crystal & space group & case & method & remark & result \\
\hline
BeCdGe2P4 & I-4 & v(Ge) center & ML-DD-RSH-CAM & further charges may be stable & transition level above valence band (0/-1) 1.57 eV \\
tetragonal SnO(001)/cubic Si(111) interface, fit 4 & - & - & ML-r2SCAN+rVV10 with HSE06 band edges & - & valence offset (film less substrate) 0.32 eV \\